Formula & Space group & Method & Predicted E$_g$^SOC [eV] \\
\hline
HfTi2C2 & R-3m & ML-DFT-r2SCAN & 0.00 \\
Ni3AuAs8 & R-3 & ML-DFT-r2SCAN & 0.00 \\
Ta4NbMn5 & P4/mmm & ML-DFT-r2SCAN & 0.00 \\
AgTi2Pt2Ga3 & I4/mmm & ML-DFT-r2SCAN & 0.00 \\